Surrogate-model predictions

Compound; Symmetry; Case; Theory; Result
4H-SiC; -; pair made of substitutional B on the Si site and substitutional Se on the C site; ML-DFT-HSE06; E_b ((B_{Si}–Se_{C})[0] from B_{Si}[-] + Se_{C}[+], positive = bound) 1.72 eV
CuAu-I ordered GaInAs₂; -; pair made of substitutional Lu on the Ga site and substitutional P on the In site, alloy with ordered site occupancy; ML-predicted DFT-HSE06; E_b (Fermi energy at the valence band edge, positive = bound) 0.26 eV
monoclinic HfO₂; No. 14; pair made of substitutional B on the Hf site and substitutional B on the Hf site; ML-predicted DFT-HSE06; E_b ((B_{Hf}–B_{Hf})[2+] from B_{Hf}[+] + B_{Hf}[+], positive = bound) 2.11 eV
hexagonal La2O3; P-3m1; C on O's site next to Ti on La's site; ML-estimated DFT-HSE06; E_b (neutral defects, positive = bound) 1.86 eV